Estimated by a model fitted to DFT

| formula | theory | remark | work of separation [J/m²] |
|---|---|---|---|
| P42/mnm MgH2(110) on C2/m Sc2Si2O7(010) | ML-estimated r2SCAN+rVV10 | - | 1.3 |
| ZrMo2(111) on a Ti2AlN(0001) substrate | ML-estimated r2SCAN+rVV10 | - | 5.1 |
| TlCl(110) on a LaTaO4(001) substrate | ML-estimated r2SCAN+rVV10 | - | 1 |
| RuAl(100) on a Cu2GeTe3(010) substrate | ML-estimated r2SCAN+rVV10 | - | 3 |
| Pm-3m AuZn(110) on Pm-3m TmMg(100) | ML-estimated r2SCAN+rVV10 | - | 3.1 |
| HgPo(110) on a Ti5Si3(10-10) substrate | ML-estimated r2SCAN+rVV10 | - | 2.6 |
| Nb2B3(010) on a B(01-12) substrate | ML-estimated r2SCAN+rVV10 | this method failed a lab check: work of separation | 4.2 |
| Fm-3m AgCl(110) on Fm-3m CaF2(110) | ML-estimated r2SCAN+rVV10 | - | 0.7 |
| YPd3(100) on a Ni3N(0001) substrate | ML-estimated r2SCAN+rVV10 | - | 3.6 |
| Rh(110) on a ZrW2(111) substrate | ML-estimated r2SCAN+rVV10 | - | 5.9 |
| CuZn(110) coating on B-type pentoxide-type Ta2O5(110) | ML-estimated r2SCAN+rVV10 | this method failed a lab check: a work of adhesion's change between two substrates | 0.9 |
| Tc(10-11) on a ZrSiO4(110) substrate | ML-estimated r2SCAN+rVV10 | this method failed a lab check: work of separation | 1.6 |
| P4/nmm SnO(001) on I4/mmm Sr3Ti2O7(001) | ML-estimated r2SCAN+rVV10 | - | 0.4 |
| SmRh(111) on a TiB2(10-11) substrate | ML-estimated r2SCAN+rVV10 | - | 3.4 |
| AlSb(110) on a ZrSe3(001) substrate | ML-estimated r2SCAN+rVV10 | - | 0.3 |
| Ba2NF(01-12) on a ScVO4(100) substrate | ML-estimated r2SCAN+rVV10 | - | 0.6 |